Formula & Symmetry & System & Functional & Remark & Result \\
\hline
tetragonal Zr$_2$HfRh$_9$ & P4/mmm, No. 123 & - & ML-DFT (r2SCAN) & - & plasma frequency 5.51 eV \\
tetragonal LaIrP & I4$_1$md, No. 109 & - & ML-r²SCAN, quasi-harmonic to first order & - & mean linear thermal expansion at 300 K by r2SCAN 8.3 10⁻⁶/K \\
AlFe–a-HfO$_2$ interface & - & - & ML-DFT (r2SCAN) & a learned potential made the glass; this method failed a lab check & effective work function 3.51 eV \\
tetragonal Ag$_2$CdGeO$_4$ & I$\bar{4}$2m, No. 121 & - & ML-HSE06+D3 & - & energy of formation -0.95 eV per atom \\
Au(111) on Na2O(111) (antifluorite structure) & - & - & ML-r²SCAN+rVV10 with HSE06 band edges & - & electron barrier 2.64 eV \\
triclinic Rb$_3$As$_4$OI$_2$K$_4$F$_7$ & P1, No. 1 & - & ML-hybrid DFT (HSE06) & - & electronic permittivity 2.67 \\
Rb8Sr3Ca3H20 & C2/c & - & ML-hybrid DFT (HSE06) & - & electronic permittivity 2.90 \\
tetragonal CeAuSb$_2$ & P4/nmm, No. 129 & - & ML-r²SCAN+rVV10 & - & energy of formation -0.83 eV per atom \\
Pd(001) on ZnTiO$_3$(0001) & - & - & ML-r²SCAN+rVV10 with HSE06 band edges & - & electron barrier 2.43 eV \\
KSb(NO3)2 & I222 & - & ML-r²SCAN+U & without LO-TO splitting & top optical phonon 1388 cm⁻¹ \\
Hf4AuC3 & P63/mmc & - & ML-DFT (r2SCAN) & - & energy of formation -0.94 eV per atom \\
rhombohedral Sr$_2$SeS & R$\bar{3}$m, No. 166 & temperature: 300 K & ML-r²SCAN+rVV10 & - & isotopically pure lattice thermal conductivity 8.7 W/(m K) \\